However they are worded, all statements below give machine-learned estimates of the named method's results, not calculations or measurements. Some random noise has been added.

[estimated HSE06] The pairwise binding energy for one Bi atom in place of a host Si atom next to one Ca atom in place of a host Si atom in Si (Fd-3m) (remark: all defects neutral) is 2.0 eV.
Question: For interstitial Al and substitutional Bi in adjacent positions in the silicon lattice, what is the pairing energy (isolated neutral defects minus neutral pair, positive if bound) in estimated HSE06? Answer: 0.05 eV.
Here the dopant segregation energy (best interface site relative to the semiconductor interior, negative if the interface is preferred) for the S_Ge substitutional defect sitting between the YSi film and the Ge(110) surface (remark: an idealized interface) is given by estimated r2SCAN as about -3.50 eV.
Using estimated HSE06, we find that the neutral-state binding energy for an interstitial Nb atom with an extra vanadium atom between lattice sites as its nearest neighbour in monoclinic HfO2 is about 0.8 eV.
In the case of the vacancy-dopant cluster Al3V in Si (Fd-3m) after capturing one Ag atom in an interstitial position (remark: all defects neutral), the incremental interstitial binding energy from estimated HSE06 is 3.42 eV.
Property: neutral-pair binding energy; system: an extra N atom between lattice sites and Ga occupying one B site on neighbouring sites in cubic BN; estimated HSE06 value: about 0.5 eV.
Entry for the Au interstitial trapped by the vacancy-dopant cluster Mg3V in Si (Fd-3m): estimated HSE06 interstitial trapping energy (energy before capture minus energy after, neutral charge states throughout) = 3.76 eV.
If estimated r2SCAN+rVV10 is used for Ru(0001) deposited over 2.1 P atoms per square nanometre on fluorite-type SrF2(110) (remark: this method failed a lab check: a work of adhesion's change between two substrates), the resulting relaxed work of separation is about 0.2 J/m².
The pairwise binding energy obtained with estimated HSE06 for the Sn_Mo substitutional defect next to substitutional Bi on the Mo site in monolayer MoSe2 (remark: all defects neutral) is 1.2 eV.
For C on the Si sublattice at the plane of contact between Zr3Cu4Si2 and Si(110) (remark: an idealized interface), estimated r2SCAN gives the energy of segregation (dopant at the optimal interface site minus dopant in the semiconductor) as -1.1 eV.
Result for 3C-SiC containing the Sb_C substitutional defect and the Fe interstitial as nearest neighbours, estimated HSE06 level, defect binding energy (pair and separate parts all uncharged, positive means bound): 0.25 eV.
With the estimated HSE06 functional, the incremental interstitial binding energy for a cluster of two Al substituted next to a vacancy in Si after capturing the Co interstitial (remark: all defects neutral) works out to 2.69 eV.
Estimated work of separation (relaxed, with the impurity staying on whichever surface gives the lower energy) for Mo(110) bonded to N-ended Ta2N(11-21) (ε-Fe2N structure) with C at an areal density of 2.9 nm^-2 in between (remark: not checked against measurements) (estimated r2SCAN): 3.3 J/m2.
The pairwise binding energy for a defect pair in AlAs (F-43m) with the O_i defect next to an extra F atom between lattice sites (remark: all defects neutral), according to estimated HSE06, is 1.31 eV.
Applied to the EuSi2 (ThSi2 type)/Si(110) interface with vanadium at an interstitial site (remark: an idealized interface), estimated r2SCAN gives the dopant segregation energy (best interface site relative to the semiconductor interior, negative if the interface is preferred) as -2.7 eV.
Result for a defect pair in Si with an extra Zn atom between lattice sites next to the As_Si substitutional defect, estimated HSE06 level, association energy (energy released on pairing, with all species neutral): 0.67 eV.
The estimated HSE06 result for the neutral binding energy (referenced to the two isolated neutral defects, positive if pairing is favoured) of a defect pair in BN (P63/mmc) with interstitial Cl next to a vacancy on the B sublattice is 4.4 eV.
